Approximate values from a learned model

We ran ML-DFT (r2SCAN) on tetragonal As5Fe6Sr2 (I4/mmm, tetragonal) and found that its bare plasma frequency ωpl is 1.39 eV.

We ran ML-DFT (r2SCAN) on Y4MnCuSe2 (P3) and found that its bare plasma frequency ωpl is 1.56 eV.

We ran ML-DFT (r2SCAN) on cubic Ca3Rh4Sn4 (I-43m, cubic) and found that its bare plasma frequency ωpl is 2.43 eV.

We ran ML-DFT (r2SCAN) on triclinic BaCa5Ra2Sc (P-1, triclinic) and found that its bare plasma frequency ωpl is 1.30 eV.

When tetragonal Al4La2Pd3Pt (P-4m2, tetragonal) is calculated with ML-DFT (r2SCAN), the bare plasma frequency ωpl is 4.27 eV.

We ran ML-DFT (r2SCAN) on orthorhombic Al2Pt3Si2 (Immm, orthorhombic) and found that its Drude plasma frequency calculated with r2SCAN is 5.56 eV.

When orthorhombic Ir4TaTe2 (Pbam, orthorhombic) is calculated with ML-DFT (r2SCAN), the bare plasma frequency ωpl is 2.90 eV.

When monoclinic C6Hf2Mg3Nb (C2/m, monoclinic) is calculated with ML-DFT (r2SCAN), the bare plasma frequency ωpl is 3.70 eV.